Rough figures, taken from calculations and perturbed at random

Compound, System, Method, Result
rhombohedral LaAlO3, complex of Ca replacing a La atom and Hf substituting for Al, approximate HSE06, equilibrium binding energy at the conduction band's bottom 0 eV
"Hf0.5Zr0.5O2 in hafnia's polar orthorhombic form, with Hf and Zr in alternate (001) planes", Al on the Zr site next to La in place of one Zr atom, approximate HSE06, "energy lowering upon pairing, Al_Zr(-1) + La_Zr(-1) → Al_Zr–La_Zr(-2) 0.21 eV"